Surrogate-model predictions

According to ML-r²SCAN+rVV10, Fm3̄m zirconia(111) deposited on Fm3̄m cesium hydride (100) has a work of separation W_sep of 0.32 J m-2.

According to ML-r²SCAN+rVV10, P6₂22 tantalum digermanide (0001) deposited on Cmc2₁ Ge₂ON₂(100) (remark: this method failed a lab check: work of separation) has a work of separation W_sep of 2.8 J m-2.